Output of a DFT surrogate for real and hypothetical materials (not calculations):

Ca₂LaMg₃H₁₃ (space group No. 127), (3 0 1) facet by ML-DFT-r2SCAN => E_surf 0.66 J/m²